Machine-learning estimates, not calculations

When a substitutional carbon impurity at the gallium site next to a substitutional yttrium impurity at the gallium site (CGa–YGa) in hexagonal gallium(III) nitride is calculated with ML-predicted DFT-HSE06 (remark: shallow levels aren't counted), the (+1/0) charge transition level above the VBM is 3.04 eV.
We ran ML-estimated DFT-HSE06 on manganese at an interstitial site next to nitrogen at an interstitial site (Mn(i)–N(i)) in monoclinic hafnia (P21/c) (remark: shallow levels aren't counted) and found that its (0/-1) charge transition level above the VBM is 3.5 eV.